# Estimates from a network trained on simulations for real and hypothetical materials

- film of Mg2Cu on AlAs(110): ML-r2SCAN with HSE06 band edges (remark: this method failed a lab check) ΦBn 0.81 eV
- amorphous Ta0.9Ge0.1O2.45 gate dielectric on InGaAs2: ML-r2SCAN with hybrid band edges (remark: a learned potential made the glass; this method failed a lab check) conduction band step from InGaAs2 to Ta0.9Ge0.1O2.45 2.04 eV
- Ca-Sc-Ti-In compound CaSc2TiIn2 [P63/mmc, hexagonal]: ML-r2SCAN predicted E_gap 0.00 eV
- Im-3m Ir3Ge7(110) on F-43m GaP(110), fit 2: ML-r2SCAN+rVV10 (remark: this method failed a lab check) interfacial work of separation 1.51 J/m^2
- Ca-Pd-In compound Ca2Pd6In [C2/m, monoclinic]: ML-r2SCAN formation energy from the elements -0.61 eV per atom
- W-Tc compound WTc2 [P63/mmc, hexagonal], (11-20) surface plane: ML-r2SCAN vacuum work function 4.48 eV
- amorphous In-Mg-O (cation ratio In:Mg = 77:23): ML-r2SCAN (remark: a learned potential made the glass) static dielectric constant ε0 14.8
- amorphous Ga-Te-Se (42 at.% Te and 8 at.% Se, balance Ga): ML-r2SCAN+rVV10 (remark: a learned potential made the glass) density ρ 5.32 g/cm3
- interface of Hg0.0625Zn0.9375S0.8125Te0.1875 with In0.125Ga0.875As0.875P0.125 (substrate: AlP0.5625Sb0.4375(001)): ML-HSE06 + SOC (remark: this method failed a lab check) conduction band step from Hg0.0625Zn0.9375S0.8125Te0.1875 to In0.125Ga0.875As0.875P0.125 -0.23 eV
- La2C (lanthanum carbide) [Fd-3m, cubic], (311) surface plane: ML-r2SCAN vacuum work function 2.43 eV
- Hf-Ru-Zn compound Hf5Ru4Zn [P4/mmm, tetragonal]: ML-r2SCAN formation energy from the elements -0.73 eV per atom
- Zr [P63/mmc, hexagonal], dilute Mn impurity: ML-r2SCAN E_sol relative to the pure solute element 0.36 eV
- amorphous Al29.8Si9.4O55.3N5.5: ML-r2SCAN (remark: a learned potential made the glass) predicted band gap (tail states included) 3.70 eV
- tetragonal SnO(001)/orthorhombic CaTiO3(100) heterojunction: ML-r2SCAN+rVV10 with HSE06 band edges valence band step from CaTiO3 to SnO 3.11 eV
- AgInTeSe [I212121, orthorhombic]: ML-r2SCAN+rVV10 directionally averaged lattice thermal conductivity κl at 300 K for a monoisotopic composition (Peierls–Boltzmann equation, r2SCAN) 0.69 W/(m K)
- Cd6SiSe8 [P-42m, tetragonal]: ML-HSE06 predicted E_gap 1.75 eV
- TiO(SbO4) [P4/n, tetragonal]: ML-r2SCAN+U+rVV10 and HSE06 electronic dielectric constant 4.20
- Ni3Pb2Sb (nickel lead antimonide) [Cmcm, orthorhombic]: ML-r2SCAN bulk modulus B 104 GPa
- orthorhombic Ca2GeO4(100)/cubic La2Zr2O7(110) heterojunction: ML-r2SCAN+rVV10 with HSE06 band edges valence band step from La2Zr2O7 to Ca2GeO4 -0.03 eV
- BaInP2N5 [P212121]: ML-r2SCAN bulk modulus B 111 GPa
- interface of Ag0.5K0.5TaO3 with Pb0.5Ba0.5SnO3 (substrate: K0.5Ag0.5TaO3(001)): an ML model of a dielectric-dependent hybrid + SOC (remark: this method failed a lab check) conduction band step from K0.5Ag0.5TaO3 to Ba0.5Pb0.5SnO3 -0.39 eV
- interface of Sr0.5Ca0.5Zr0.75Hf0.25O3 with YScO3 (substrate: NaNbO3(001)): an ML model of a dielectric-dependent hybrid + SOC (remark: this method failed a lab check) valence band step from YScO3 to Sr0.5Ca0.5Zr0.75Hf0.25O3 -0.57 eV
- film of α-FeSi2 on BeTe(001): ML-r2SCAN γ_int 1.80 J/m^2
- Y-Zr-Al compound YZr3Al8 [R3m, rhombohedral]: ML-r2SCAN formation energy from the elements -0.58 eV per atom